Values estimated by a neural network for possibly hypothetical materials (not calculations):

a-Ti₁₆.₃Si₁₄.₁Sc₅.₈O₅₂.₃N₁₁.₅ by ML-DFT (r2SCAN) (remark: a learned potential made the glass) -> predicted Eg (with band tails) 2.3 eV